Estimates, from a fitted model

Columns: ML-estimated thermal conductivity [W/(cm K)]; ML-estimated rigidity modulus [GPa]; ML-estimated Young's modulus [GPa]
Pr$_2$Ba$_9$N$_8$: 0.010, 18.7, 50
AgBiSe$_{1.96}$S$_{0.04}$: 0.0048, 18.5, 48
K$_3$Al$_4$: 0.080, 13.3, 33
InNb$_3$S$_6$: 0.028, 38.3, 90
Mn$_{0.9}$Fe$_{0.1}$PS$_3$: 0.047, 18.7, 46
Co$_{0.15}$Sn$_{1.85}$S$_4$Cu: 0.013, 25.7, 66
NbSBr$_3$: 0.010, 9.0, 23
ZnAl1.98Cr0.02I4: 0.010, 7.4, 19